Crystal & Space group & System & Method & Remark & Electron affinity [eV] \\
\hline
NaSiTeO6(001) & C2/c & from the bulk band edges & ML-r2SCAN & - & 4.01 \\
Li$_6$MnTe$_4$ (11-20) & P6$_3$mc & from the bulk band edges & ML-r2SCAN+rVV10 & - & 2.27 \\
CsMn$_2$InFeO$_9$ (061) & C2 & from the bulk band edges & ML-HSE06 & - & 5.29 \\
AlSi3C3N & Pmn21 & (010) surface, from the bulk band edges & ML-HSE06 & - & 2.18 \\
SnAs$_2$O$_6$ (100) & P2$_1$/c & from the bulk band edges & ML-HSE06 & - & 3.74 \\
Sr$_3$Nd$_2$O$_6$ (110) & I4/mmm & from the bulk band edges & ML-r2SCAN+U & 4f levels left out & 0.39 \\
magnesium metagermanate (100) & Pnma & from the bulk band edges & ML-HSE06 & - & 4.06 \\
CsLaF$_4$ (001) & Pnma & from the bulk band edges & ML-HSE06 & - & -0.47 \\
Cu$_2$MoO$_4$ (110) & I4$_1$/amd & from the bulk band edges & ML-r2SCAN & - & 4.32 \\
HoCu3Fe4O12 & Im-3 & (110) surface, from the bulk band edges & ML-HSE06 & 4f levels left out & 5.34 \\
Ti$_2$Fe$_3$As$_2$ (11-20) & R3m & from the bulk band edges & ML-HSE06 & - & 3.02 \\
Sc$_3$AsSe$_6$ (100) & C222$_1$ & from the bulk band edges & ML-r2SCAN+rVV10 & - & 4.59 \\
Ca2H2(CN2) & P-3m1 & (0001) surface, from the bulk band edges & ML-HSE06 & - & 1.24 \\
ScCaMn$_2$(HPO$_4$)$_2$(PO$_4$) & C2/c & (11-2) slab, from the bulk band edges & ML-r2SCAN+U & - & 2.05 \\
Sr$_4$Nb$_2$O$_9$ (10-10) & P6$_3$/m & from the bulk band edges & ML-HSE06 & - & -0.22 \\
Gd2SeF4 & R-3m & (0001) surface, from the bulk band edges & ML-HSE06 & - & 2.06 \\